Surrogate-model predictions

When Y on Zr's site next to interstitial Be in HfZrO4 (space group Pc) (an ordered alloy) is calculated with ML-HSE06, the association energy (Fermi level in the middle of the gap, positive = bound) is 0.46 eV.